Source of all values: a machine-learned model estimating the named method's output, not calculations or measurements. Some random noise has been added.

When the BiP2V cluster in α-Ge is treated with surrogate HSE06 hybrid DFT, the total neutral-cluster binding energy is 4.6 eV.
Turning to Si on F's site next to Si on F's site in CaF2 (Fm-3m), the surrogate HSE06 hybrid DFT Eb for neutral defects (positive means attraction) amounts to about 0.23 eV.
Applied to N on the Si sublattice at the junction of Li and SiGe(100) (remark: an idealized interface), surrogate r2SCAN meta-GGA gives the segregation energy (negative when the best interface site is more stable than a site inside the semiconductor) as -2.4 eV.
Within surrogate r2SCAN+rVV10, the relaxed film-substrate work of separation for the Ag(001)/tetragonal zirconia-structured ZrO2(101) stack with S at a dose of 8.1e14 cm^-2 between the layers (remark: this method failed a lab check: a work of adhesion's change between two substrates) comes to 0.40 J/m^2.
Modelling a complex of a single Sc adatom and Ga substituting for Mo at nearest-neighbour separation in monolayer MoSe2 (remark: all defects neutral) with surrogate HSE06 hybrid DFT, one finds that the pair binding energy is 3.2 eV.
Estimated binding energy of the complex for neutral pair from neutral constituents (energy cost of separating the pair) for Na on Si's site next to P on Si's site in zinc-blende SiGe (F-43m, an ordered alloy) (surrogate HSE06 hybrid DFT): 1.4 eV.
Entry for rock salt-structured TaN(001) coated with Sn(100), with 7.3 atoms/nm² of F at the boundary (remark: not checked against measurements): surrogate r2SCAN meta-GGA interfacial work of separation (both surfaces relaxed, impurity retained by the one that binds it more strongly) = 0.3 J/m^2.
In the case of the Hf_Al-Liᵢ complex in zinc-blende AlAs (F4̄3m, cubic), the binding energy (positive if they attract) (between neutral defects) from surrogate HSE06 hybrid DFT is 0.3 eV.
The surrogate r2SCAN+rVV10 prediction for the interfacial work of separation (both surfaces relaxed, impurity retained by the one that binds it more strongly) of Ir(111) bonded to CaWO4(001) with C at 1/2 monolayer coverage in between (remark: this method failed a lab check: a work of adhesion's change between two substrates) is 0.44 J/m^2.
The surrogate HSE06 hybrid DFT pairing energy (isolated defects minus complex) for neutral defects for a defect pair of Sr on the Ga site and Zn on the Ga site in monoclinic gallium oxide is 0.1 eV.
With surrogate r2SCAN meta-GGA, the work of separation (relaxed, with the impurity staying on whichever surface gives the lower energy) for Al2SiO5(001) covered first with H impurities at 1.1e15 cm⁻² and then with Ru(0001) (remark: not checked against measurements) is 0.5 J/m^2.
